- Ge3 Ir1 O12 Sr4 [P4/m]: ML-DFT-r2SCAN predicted E_g^SOC 0.17 eV
- Ba1 Hf5 Ru4 [P4/mmm]: ML-DFT-r2SCAN predicted E_g^SOC 0.00 eV
- Ir1 K2 N12 [Pca21]: ML-DFT-HSE06 predicted E_g^SOC 1.85 eV
- Ag1 O14 S4 Sr1 [P21/c]: ML-DFT-HSE06 predicted E_g^SOC 1.98 eV
- Al1 Co1 Rh1 Zr1 [F-43m]: ML-DFT-r2SCAN predicted E_g^SOC 0.01 eV
- Co1 N2 S2 Si2 [Immm]: ML-GW (G0W0 from r2SCAN) predicted E_g^SOC 1.74 eV
- Au1 Ba2 Cr1 Pd5 Pr6 Pt1 [P-4m2]: ML-DFT-r2SCAN (remark: 4f levels left out) predicted E_g^SOC 0.00 eV
- Au2 Ca1 Ir4 Sr3 Zn16 [R-3m]: ML-DFT-r2SCAN predicted E_g^SOC 0.00 eV
- K8Te2At3I [Cc]: ML-DFT-HSE06 predicted E_g^SOC 2.43 eV
- Pd1 Sc1 Te2 [R3]: ML-DFT-HSE06 predicted E_g^SOC 0.01 eV
- C6H18Cl2N2O2Mg [P21]: ML-DFT-HSE06 predicted E_g^SOC 6.88 eV
- Fe40 Nb7 Sc32 Ta1 [P4/mmm]: ML-DFT-r2SCAN predicted E_g^SOC 0.00 eV
- Cd2Hf3S8 [P4332]: ML-HSE06+D3 predicted E_g^SOC 2.08 eV
- Ba8 In1 Na3 Sb4 Te20 [P-1]: ML-r2SCAN+rVV10 predicted E_g^SOC 0.70 eV
- Ag2 Ca3 Cd6 Ni4 [P2/m]: ML-DFT-r2SCAN predicted E_g^SOC 0.00 eV
- Au1 Bi4 Pd5 [I4]: ML-DFT-r2SCAN predicted E_g^SOC 0.00 eV
- Ca2 La2 O5 [C2/m]: ML-DFT-r2SCAN predicted E_g^SOC 3.66 eV
- MgGa2SiP4 [I-42m]: ML-r2SCAN+rVV10 predicted E_g^SOC 1.68 eV
- C20 S16 [P-1]: ML-DFT-HSE06 predicted E_g^SOC 2.11 eV
- Cs2GaH3P4O14 [P21/c]: ML-r2SCANh predicted E_g^SOC 6.88 eV
- Ge1 O1 Te1 [Pna21]: ML-DFT-HSE06 predicted E_g^SOC 1.74 eV
- Ga2 Ir3 Pt1 Rh2 V6 [Pmmm]: ML-DFT-r2SCAN predicted E_g^SOC 0.00 eV
- Ir4 Nb3 Ta1 V3 [C2/m]: ML-DFT-r2SCAN predicted E_g^SOC 0.00 eV
- Al1 Ir2 V1 [P4/mmm]: ML-DFT-r2SCAN predicted E_g^SOC 0.00 eV